Estimates, from a fitted model

For each compound: ML-estimated melting temperature T_m [kelvins]; ML-estimated bulk modulus B [GPa]; ML-estimated mean atomic volume [Å³]; ML-estimated enthalpy of formation from the elements [eV/atom]
Rb₃EuHCCl₈ 663 16 28.6 -1.8
V₂In₃BiSe₆F₁₀ 802 25 20.0 -1.8
Ca₀.₆₅Sr₀.₃₅F₂ 1554 75 14.48 -4.2
MoRu 2330 280 14.47 -0.01
Ce₅W₂ 1078 43 27.5 0.02
KSc3Pb2Br14 754 15 32.8 -1.6
SbAg3S4 909 41 23.6 -0.17
SnICl 536 22 31.5 -0.8